Learned estimates of DFT results for materials that may not exist:

Y<sub>2</sub>NiGe (100) (space group P2<sub>1</sub>/m, monoclinic) by ML-RPBE => E<sub>ads</sub> of OOH (RPBE) 1.81 eV